According to ML-r2SCAN, a neutral C vacancy in Ti3ZrC2 (P-3m1) (C-rich) has an E_form of 2.9 eV.

According to ML-r2SCAN, PdK2Si5O12 (I4/mcm, tetragonal) has a bulk modulus of 57 GPa.

According to ML-r2SCAN, Li2Sn(OH)6·2H2O (P21/c, monoclinic) has a m_e* of 0.5 m_e.

According to ML-r2SCAN+rVV10, Mo2HfTe4 (Fd-3m, cubic) has a bulk modulus of 69 GPa.

According to ML-r2SCAN+rVV10, the (010) surface of MnCo3Li2O8 (C2/m, monoclinic) has a VBM depth below vacuum of 5.3 eV.

At the ML-r2SCAN+rVV10 with HSE06 band edges level, Li_{Cd} in Cd4SeS3 (R3m, rhombohedral) (remark: further charges may be stable) shows a (0/−) defect level above the top of the valence band of 0.1 eV.

According to ML-r2SCAN, amorphous Sr47Sb37Ta16 oxide (remark: a learned potential made the glass) has an E_form of -2.7 eV per atom.

At the ML-r2SCAN+rVV10 with HSE06 band edges level, Co(0001) bonded to YOF(0001) shows a Φ_Bn of 3.1 eV.